Surrogate-model predictions

3C-SiC, S_C–H_i complex by surrogate HSE (remark: shallow levels aren't counted) -> (+3/+1) transition level above the valence band 0.58 eV
α-quartz SiO2, C_Si–Cr_i complex by estimated HSE (remark: shallow levels aren't counted) -> (−1/−2) double acceptor level above the valence band 7.29 eV
rutile GeO2 (P42/mnm), Mg_Ge–Mn_i complex by ML-estimated HSE (remark: shallow levels aren't counted) -> (+1/0) donor level above the valence band 2.01 eV
A-La2O3, Be_La–Ni_i complex by ML-estimated HSE (remark: shallow levels aren't counted) -> (0/−1) acceptor level above the valence band 3.05 eV
rutile SnO2, Ge_Sn–N_O complex by estimated HSE (remark: shallow levels aren't counted) -> (+3/+2) triple donor level above the valence band 0.97 eV
beta-Ga2O3 (C2/m), Ga_O–Ga_i complex by surrogate HSE (remark: shallow levels aren't counted) -> (+2/0) transition level above the valence band 3.88 eV
HfZrO4 (Pc), Ga on Zr's site next to Li on Hf's site, an ordered alloy by ML-HSE (remark: shallow levels aren't counted) -> (−2/−4) transition level above the valence band 1.93 eV
monoclinic InGaZnO4 (P2/m), Nb_In–V_Zn complex, an ordered alloy by ML-HSE (remark: shallow levels aren't counted) -> (+2/+1) double donor level above the valence band 0.5 eV
wurtzite AlN (P63mc), Ga on N's site next to Mg on Al's site by ML-estimated HSE (remark: shallow levels aren't counted) -> (+1/0) donor level above the valence band 2.21 eV
alpha-Al2O3, Ni_Al–Si_Al complex by estimated HSE (remark: shallow levels aren't counted) -> (0/−1) acceptor level above the valence band 6.23 eV
zinc-blende GaAs (F-43m), Li on Ga's site next to Mn on Ga's site by ML-estimated HSE (remark: shallow levels aren't counted) -> (0/−1) acceptor level above the valence band 0.21 eV
β-Si3N4, C_Si–S_N complex by ML-estimated HSE (remark: shallow levels aren't counted) -> (−1/−3) transition level above the valence band 4.89 eV
cubic MgO (Fm-3m), O_Mg–Sb_Mg complex by ML-estimated HSE (remark: shallow levels aren't counted) -> (+5/+4) transition level above the valence band 0.97 eV
zinc-blende SiGe, Au_Si–In_Si complex, an ordered alloy by ML-predicted HSE (remark: shallow levels aren't counted) -> (−1/−2) double acceptor level above the valence band 0.62 eV
monoclinic HfO2 (P21/c), Fe on Hf's site next to Sn on Hf's site by ML-predicted HSE (remark: shallow levels aren't counted) -> (+2/+1) double donor level above the valence band 0.06 eV
zinc-blende InP (F-43m), Hf_In–Cr_i complex by ML-predicted HSE (remark: shallow levels aren't counted) -> (+3/+2) triple donor level above the valence band 0.06 eV
monoclinic ZrO2, Re_Zr–V_O complex by ML-estimated HSE (remark: shallow levels aren't counted) -> (−1/−2) double acceptor level above the valence band 4.75 eV
zinc-blende GaSb, Ga_Sb–Hf_Ga complex by ML-HSE (remark: shallow levels aren't counted) -> (0/−1) acceptor level above the valence band 0.04 eV
cubic Sc2O3 (Ia-3), La on Sc's site next to interstitial Sc by ML-predicted HSE (remark: shallow levels aren't counted) -> (+3/+2) triple donor level above the valence band 4.13 eV
molybdenite (MoS2) (P63/mmc), P_Mo–Ni_i complex by surrogate HSE (remark: shallow levels aren't counted) -> (0/−1) acceptor level above the valence band 1.2 eV
zircon-type HfSiO4, V_Hf–V_O complex by surrogate HSE (remark: shallow levels aren't counted) -> (−2/−4) transition level above the valence band 4.93 eV
diamond cubic Si (Fd-3m), N_Si–Na_i complex by surrogate HSE (remark: shallow levels aren't counted) -> (+1/0) donor level above the valence band 0.07 eV
zinc-blende CdTe (F-43m), Ga on Cd's site next to Ti on Cd's site by ML-predicted HSE (remark: shallow levels aren't counted) -> (+3/+2) triple donor level above the valence band 0.56 eV
h-BN (P63/mmc), Ca on B's site next to Zn on B's site by ML-HSE (remark: shallow levels aren't counted) -> (+1/0) donor level above the valence band 0.95 eV
fluorite CeO2, Ca_Ce–Ga_Ce complex by surrogate HSE (remark: shallow levels aren't counted) -> (−1/−3) transition level above the valence band 1.33 eV
tetragonal ZrSiO4 (I41/amd), Re_Si–Sn_Si complex by ML-HSE (remark: shallow levels aren't counted) -> (−1/−2) double acceptor level above the valence band 5.77 eV
rutile TiO2, Cu_Ti–In_Ti complex by ML-HSE (remark: shallow levels aren't counted) -> (−3/−4) transition level above the valence band 1.92 eV
c-In2O3, Al_In–Te_O complex by estimated HSE (remark: shallow levels aren't counted) -> (+6/+4) transition level above the valence band 0.6 eV
wurtzite GaN (P63mc), Hf on Ga's site next to interstitial Cl by surrogate HSE (remark: shallow levels aren't counted) -> (+2/+1) double donor level above the valence band 1.8 eV
tetragonal SrTiO3, Ga_Ti–Mg_Ti complex by ML-HSE (remark: shallow levels aren't counted) -> (0/−1) acceptor level above the valence band 0.57 eV
diamond-cubic Ge, As_Ge–Cl_i complex by surrogate HSE (remark: shallow levels aren't counted) -> (+1/0) donor level above the valence band 0.33 eV
sinoite (Si2N2O), P_Si–S_O complex by estimated HSE (remark: shallow levels aren't counted) -> (+1/−1) transition level above the valence band 4.26 eV